ML estimates for materials that may not exist

[ML-r²SCAN] tetragonal SrYMg2 (P4/mmm), (100) slab: surface energy per unit area = 0.78 J m-2
[ML-r2SCAN+rVV10] orthorhombic SrZn2As2 (Pnma), (111) slab: surface energy per unit area = 0.80 J m-2
[ML-r²SCAN] tetragonal Ru4AlSi3 (P4/mmm), (110) slab: surface energy per unit area = 2.07 J m-2
[ML-r²SCAN] monoclinic TmAsO3 (P2_1/m), (10-1) slab: surface energy per unit area = 0.54 J m-2